# Properties predicted by machine learning for known or invented materials (not calculations)

At the ML-r2SCAN meta-GGA level, La6CoAu2N (space group P21/c) shows a modulus of rigidity of 18.7 GPa.
At the ML-r²SCAN with HSE06 band edges level, an Al-on-C substitution in monoclinic C$_{13}$H$_{13}$NOS (space group P2$_1$) (growth conditions giving the lowest defect formation energy) (remark: further charges may be stable) shows a formation energy with the Fermi level at midgap of 4.89 eV.
According to ML-r²SCAN+rVV10 with HSE06 band edges, a LaScO$_3$(100)/AgCl(110) heterostructure has a valence band discontinuity ΔE$_v$ (positive if higher in LaScO$_3$) of -0.38 eV.
According to ML-r²SCAN+rVV10, Ba3Sr4O7 (space group P4/mmm) has an effective mass of holes of 1.14 m₀.
According to ML-r²SCAN with HSE06's shift, non-crystalline Te-Al-O (cation ratio Te:Al = 60:40) (remark: a learned potential made the glass; this method failed a lab check) has an estimated Tauc band gap of 3.83 eV.
According to ML-r2SCAN meta-GGA, Ni2Ga3 on α-Ga2O3(0001) has an areal energy density of the interface of 1.47 J/m².
According to ML-r2SCAN meta-GGA, non-crystalline Al-Ta-O (cation ratio Al:Ta = 88:12) (remark: a learned potential made the glass) has a static k value of 9.8.
At the ML-r²SCAN+rVV10 with HSE06 band edges level, a SiC(110) [F-43m]/BaAu$_2$O$_4$(112) heterostructure shows a valence band discontinuity ΔE$_v$ (positive if higher in SiC) of 0.60 eV.
At the ML-r2SCAN meta-GGA level, orthorhombic Sn$_5$ZnSr (space group Pbcn) shows a formation energy of -0.19 eV atom⁻¹.
At the ML-r²SCAN with HSE06 band edges level, Br on S's site in BaLa2ZnS5 (space group I4/mcm) (remark: further charges may be stable) shows a trap level E$_t$ − E$_v$ (+/0) of 2.30 eV.
At the ML-r²SCAN on a learned potential's paths level, O vacancy hopping in orthorhombic magnesium zirconate (space group Pnma) (ion charge: -2, path: the easiest) shows a migration energy of 0.61 eV.
According to ML-r2SCAN meta-GGA, Cs2KBa2Zn3F13 (space group P21/m) has an effective mass of holes of 5.9 m₀.